ML estimates for known or invented materials:

Calculations on Sc<sub>2</sub>VN<sub>2</sub> [P-3m1] with ML-r2SCAN yield a resistivity ρ at 300 K of 37.1 uOhm cm.
Calculations on Be5S4Se [Imm2] with ML-r2SCAN+rVV10 yield a predicted VBM–CBM gap of 3.08 eV.
Calculations on amorphous Si74Ti26 oxynitride with 23% N with ML-r2SCAN (remark: a learned potential made the glass) yield a predicted electronic band gap taking tail states into account of 2.10 eV.
With ML-r2SCAN, we obtain for Al<sub>3</sub>O<sub>3</sub>N [Pm] a hole mass of 2.95 mₑ.
Calculations on amorphous Sb41Sn59 with ML-r2SCAN (remark: a learned potential made the glass) yield a static relative permittivity ε<sub>r</sub> of 31.5.
Calculations on Pd<sub>9</sub>SnSb<sub>2</sub> [P4/mmm] with ML-r2SCAN yield a shear modulus of elasticity of 46.3 GPa.
With ML-r2SCAN+rVV10, we obtain for Cs<sub>2</sub>Tl<sub>15</sub>H<sub>3</sub>Br<sub>14</sub> [P2<sub>1</sub>] a CBM effective mass of 0.67 mₑ.
Calculations on non-crystalline SiYMgO<sub>x</sub> (Si:Y:Mg = 44:29:27) with ML-r2SCAN+rVV10 (remark: a learned potential made the glass) yield an E-modulus of 99 GPa.
Calculations on non-crystalline Ti–Si–C–H (20 at.% Ti, 52 at.% Si, 16 at.% C and 12 at.% H, 2.000 g/cc) with ML-r2SCAN+rVV10 (remark: a learned potential made the glass) yield an E-modulus of 104 GPa.
Calculations on the TaB<sub>2</sub>/AlN(10-10) contact with ML-r2SCAN yield a specific interfacial energy of 2.25 J/m².
Calculations on Mo<sub>3</sub>Pb/ZrO<sub>2</sub> with ML-r2SCAN (remark: a learned potential made the glass) yield a work of separation W<sub>sep</sub> without relaxation of 0.72 J/m².
Calculations on a hexagonal ZrB<sub>2</sub>(11-20)/cubic Ge(100) stack with ML-r2SCAN+rVV10 with HSE06 band edges (remark: this method failed a lab check) yield an n-type Schottky barrier height of 0.59 eV.
With ML-r2SCAN+rVV10 with HSE06 band edges, we obtain for a hexagonal MoP(10-11)/α-GaGeTe(0001) stack (remark: this method failed a lab check) an n-type Schottky barrier height of 0.33 eV.
With ML-r2SCAN, we obtain for Ti3PaIn2C2 [P3m1] an E<sub>form</sub> of -0.69 eV per atom.
Calculations on C10H22N4S2 [P21/c] with ML-r2SCAN+rVV10 yield a CBM effective mass of 4.0 mₑ.
With ML-r2SCAN, we obtain for Zn<sub>3</sub>Co<sub>2</sub>P<sub>2</sub> [Cmcm] a predicted VBM–CBM gap of 0.00 eV.